According to ML-PBEsol + SOC, intermetallic PaMg2 [P63/mmc, hexagonal] has a room-temperature resistivity of 111 micro-ohm cm.